BaLa2Sn8Pd2 in P1 by ML-DFT-r2SCAN → universal anisotropy index 0.36